Machine-learning estimates, not calculations

Formula & Theory & Remark & Result \\
\hline
Fd-3m Bi2Ir2O7(100) on R-3c RhF3(10-14) & ML-estimated r2SCAN+rVV10 & this method failed a lab check: work of separation & ideal work of separation (W$_{sep}$) 1.82 J/m^2 \\
Ta$_{3}$N$_{5}$ (110) [Cmcm] on top of ZnSnF$_{6}$ (01$\bar{1}$2) [R$\bar{3}$] & ML-estimated r2SCAN+rVV10 & - & ideal work of separation (W$_{sep}$) 0.94 J/m^2 \\
Nb$_{3}$Au (111) [Pm$\bar{3}$n] on top of MnPt (110) [P4/mmm] & ML-estimated r2SCAN+rVV10 & - & ideal work of separation (W$_{sep}$) 3.7 J/m^2 \\
C2/m TaAs2(10-1) on P-62m TaN(10-10) & ML-estimated r2SCAN+rVV10 & - & ideal work of separation (W$_{sep}$) 2.34 J/m^2 \\
Pt$_{2}$Te$_{3}$ (0001) [R$\bar{3}$m] on top of Mo$_{3}$Ge (100) [Pm$\bar{3}$n] & ML-estimated r2SCAN+rVV10 & - & ideal work of separation (W$_{sep}$) 2.19 J/m^2 \\
SrMg$_{2}$As$_{2}$ (0001) [P$\bar{3}$m1] on top of LaN (100) [Fm$\bar{3}$m] & ML-estimated r2SCAN+rVV10 & - & ideal work of separation (W$_{sep}$) 1.25 J/m^2 \\
NdMg$_{2}$ (100) [Fd$\bar{3}$m] on top of NiSi (111) [Pnma] & ML-estimated r2SCAN+rVV10 & - & ideal work of separation (W$_{sep}$) 3.05 J/m^2 \\
Ag$_{3}$Sn (001) [Pmmn] on top of Pt$_{2}$Si (101) [I4/mmm] & ML-estimated r2SCAN+rVV10 & - & ideal work of separation (W$_{sep}$) 2.06 J/m^2 \\
YB$_{6}$ (111) [Pm$\bar{3}$m] on top of BaMoO$_{3}$ (111) [Pm$\bar{3}$m] & ML-estimated r2SCAN+rVV10 & - & ideal work of separation (W$_{sep}$) 3.25 J/m^2 \\
W (110) [Im$\bar{3}$m] on top of NaMgF$_{3}$ (010) [Pnma] & ML-estimated r2SCAN+rVV10 & this method failed a lab check: work of separation & ideal work of separation (W$_{sep}$) 0.81 J/m^2 \\
R-3m Y2C(0001) on P-62m Pd2Si(10-10) & ML-estimated r2SCAN+rVV10 & - & ideal work of separation (W$_{sep}$) 3.55 J/m^2 \\
film of TiN (001) on TiO2-ended BaTiO$_{3}$ (001) (cubic perovskite type) & ML-estimated r2SCAN+rVV10 & this method failed a lab check: a work of adhesion's change between two substrates & separation work 1.8 J/m^2 \\
R-3m LaCuO2(01-12) on I4/m Ba2CaWO6(110) & ML-estimated r2SCAN+rVV10 & - & ideal work of separation (W$_{sep}$) 0.92 J/m^2 \\
Ti$_{2}$N (111) [P4$_{2}$/mnm] on top of Cu$_{3}$Al (100) [Pmmn] & ML-estimated r2SCAN+rVV10 & - & ideal work of separation (W$_{sep}$) 3.3 J/m^2 \\
film of Rh (111) on Ta$_{3}$N$_{5}$ (011) (pseudobrookite type) & ML-estimated r2SCAN+rVV10 & this method failed its lab check & separation work 2.1 J/m^2 \\
ThNi$_{2}$ (0001) [P6/mmm] on top of MoO$_{2}$ (010) [P2$_{1}$/c] & ML-estimated r2SCAN+rVV10 & - & ideal work of separation (W$_{sep}$) 2.63 J/m^2 \\
FeB (210) [Pnma] on top of ErMg (110) [Pm$\bar{3}$m] & ML-estimated r2SCAN+rVV10 & - & ideal work of separation (W$_{sep}$) 2.96 J/m^2 \\
Mo$_{2}$B (001) [I4/mcm] on top of PtP$_{2}$ (100) [Pa$\bar{3}$] & ML-estimated r2SCAN+rVV10 & this method failed a lab check: work of separation & ideal work of separation (W$_{sep}$) 4.31 J/m^2 \\
TbNiSb (110) [F$\bar{4}$3m] on top of AlAs (110) [F$\bar{4}$3m] & ML-estimated r2SCAN+rVV10 & - & ideal work of separation (W$_{sep}$) 1.32 J/m^2 \\
BaMg$_{2}$P$_{2}$ (0001) [P$\bar{3}$m1] on top of InF$_{3}$ (01$\bar{1}$2) [R$\bar{3}$c] & ML-estimated r2SCAN+rVV10 & - & ideal work of separation (W$_{sep}$) 1.26 J/m^2 \\
I4/mmm Bi2O2Te(103) on P3121 Te(10-10) & ML-estimated r2SCAN+rVV10 & - & ideal work of separation (W$_{sep}$) 0.36 J/m^2 \\
Mo (110) [Im$\bar{3}$m] on top of CuGaO$_{2}$ (11$\bar{2}$0) [R$\bar{3}$m] & ML-estimated r2SCAN+rVV10 & this method failed a lab check: work of separation & ideal work of separation (W$_{sep}$) 2.18 J/m^2 \\
Pm-3m ThTe(110) on P63/mmc NbSe2(0001) & ML-estimated r2SCAN+rVV10 & - & ideal work of separation (W$_{sep}$) 1.84 J/m^2 \\
MgAg (111) [Pm$\bar{3}$m] on top of PtTe (0001) [R$\bar{3}$m] & ML-estimated r2SCAN+rVV10 & - & ideal work of separation (W$_{sep}$) 1.16 J/m^2 \\
ZrRh$_{3}$ (100) [Pm$\bar{3}$m] on top of ScSe (100) [Fm$\bar{3}$m] & ML-estimated r2SCAN+rVV10 & - & ideal work of separation (W$_{sep}$) 2.99 J/m^2 \\
Al$_{5}$C$_{3}$N (0001) [P6$_{3}$/mmc] on top of GaSb (111)B [F$\bar{4}$3m] & ML-estimated r2SCAN+rVV10 & - & ideal work of separation (W$_{sep}$) 0.62 J/m^2 \\
GdSb (100) [Fm$\bar{3}$m] on top of Ga$_{2}$O$_{3}$ (10$\bar{1}$1) [R$\bar{3}$c] & ML-estimated r2SCAN+rVV10 & this method failed a lab check: work of separation & ideal work of separation (W$_{sep}$) 2.03 J/m^2 \\
R-3m NiCl2(0001) on Pmc21 ScAlN2(100) [wurtzite (11-20)] & ML-estimated r2SCAN+rVV10 & - & ideal work of separation (W$_{sep}$) 0.5 J/m^2 \\
P63mc InN(11-20) on F-43m TiPtGe(100) & ML-estimated r2SCAN+rVV10 & - & ideal work of separation (W$_{sep}$) 3.18 J/m^2 \\
Pm-3m NdCd(110) on Ia-3 Dy2O3(110) & ML-estimated r2SCAN+rVV10 & this method failed a lab check: work of separation & ideal work of separation (W$_{sep}$) 1.87 J/m^2 \\
film of AgMg (110) on MoN-ended MoN (11$\bar{2}$0) (δ-MoN type) & ML-estimated r2SCAN+rVV10 & this method has passed no lab check, and failed one on pairs that react & separation work 2.34 J/m^2 \\
CuAl$_{2}$ (211) [I4/mcm] on top of CdAs$_{2}$ (110) [I4$_{1}$22] & ML-estimated r2SCAN+rVV10 & this method failed a lab check: work of separation & ideal work of separation (W$_{sep}$) 1.18 J/m^2 \\